Machine-learning estimates, not calculations

When Pt3Sn(111)/zinc fluoride (100) is calculated with ML-estimated r2SCAN+rVV10 (remark: this method has passed no lab check, and failed one on pairs that react), the ideal work of separation (W_sep) is 0.51 J/m^2.

We ran ML-estimated r2SCAN+rVV10 on Fd-3m Pd13Te3(100) on Pm-3m YZn(100) and found that its separation work is 4.16 J/m^2.

When ZrMo2(111) grown on magnesium(0001) is calculated with ML-estimated r2SCAN+rVV10, the separation work is 3.24 J/m^2.

When I-42m V3S(110) on P-3m1 CaMg2Bi2(10-11) is calculated with ML-estimated r2SCAN+rVV10 (remark: this method failed a lab check: work of separation), the separation work is 1.25 J/m^2.

We ran ML-estimated r2SCAN+rVV10 on molybdenum disilicide (110) grown on trigonal praseodymium(III) oxide (0001) (remark: this method failed a lab check: work of separation) and found that its separation work is 1.33 J/m^2.

We ran ML-estimated r2SCAN+rVV10 on magnesium(10-10) grown on ilmenite-type calcium stannate (01-12) (remark: this method failed a lab check: work of separation) and found that its separation work is 1.82 J/m^2.

When niobium tetratelluride (100) grown on BaAg2(011) is calculated with ML-estimated r2SCAN+rVV10, the separation work is 1.15 J/m^2.

When P63/mmc Ti3SiC2(0001) on Pa-3 RuTe2(111) is calculated with ML-estimated r2SCAN+rVV10 (remark: this method failed a lab check: work of separation), the separation work is 3.38 J/m^2.

We ran ML-estimated r2SCAN+rVV10 on hafnium(0001) grown on ZrRu(111) and found that its separation work is 4.74 J/m^2.

When hafnium dihydride (101) grown on AlInN2(110) [wurtzite (10-10)] is calculated with ML-estimated r2SCAN+rVV10 (remark: this method failed a lab check: work of separation), the separation work is 2.51 J/m^2.

When magnesium metagermanate (110) grown on titanium dioxide (110) [P42/mnm] is calculated with ML-estimated r2SCAN+rVV10, the separation work is 1.08 J/m^2.

We ran ML-estimated r2SCAN+rVV10 on molybdenum phosphide (10-10) grown on bismuth ferrite (11-20) (remark: this method failed a lab check: work of separation) and found that its separation work is 1.47 J/m^2.